Values estimated by a neural network (not simulated directly)

Task: estimate the ML-r2SCAN+rVV10 with HSE06 band edges result for Al on the Sn site in SnSe (Pnma, #62) (growth conditions giving the lowest defect formation energy) (remark: further charges may be stable).
Answer: formation energy with Fermi level in mid gap 1.44 eV

Task: estimate the ML-r2SCAN with HSE06 band edges result for B on the Si site in CuInSiS4 (I-4, #82) (growth conditions giving the lowest defect formation energy) (remark: further charges may be stable).
Answer: formation energy with Fermi level in mid gap 0.55 eV

Q: What does ML-r2SCAN with HSE06 band edges give for La on the Yb site in K2CaYbSb2 (P-4m2, #115) (growth conditions giving the lowest defect formation energy) (remark: further charges may be stable)?
A: The formation energy with Fermi level in mid gap is 0.50 eV.

Task: estimate the ML-r2SCAN with HSE06 band edges result for O vacancy in Sr4PtTi3O12 (P4/m) (in the growth that favours it most) (remark: further charges may be stable).
Answer: formation energy with Fermi level in mid gap 1.13 eV

Task: estimate the ML model of the study of a defect (r2SCAN, against HSE06's band edges) result for Pm on the Zn site in ZnSnP2 (I-42d, #122) (remark: further charges may be stable).
Answer: defect's formation energy in mid-gap, under the growth that favours it 2.41 eV

Task: estimate the ML-r2SCAN+rVV10 with HSE06 band edges result for P on the S site in BaZnSnS4 (Fdd2, #43) (growth conditions giving the lowest defect formation energy) (remark: further charges may be stable).
Answer: formation energy with Fermi level in mid gap 1.82 eV

Q: What does an ML model of the study of a defect (r2SCAN, against HSE06's band edges, with one trapped carrier's self-interaction removed) give for Ni on the In site in ordered In0.5GaAl0.5O3 (P21/c, #14) (remark: further charges may be stable)?
A: The defect's formation energy in mid-gap, under the growth that favours it is 0.87 eV.

Task: estimate the ML-r2SCAN+rVV10 with HSE06 band edges result for a missing Sn atom in SnS2 (R-3m, #166) (growth conditions giving the lowest defect formation energy) (remark: further charges may be stable).
Answer: formation energy with Fermi level in mid gap 2.34 eV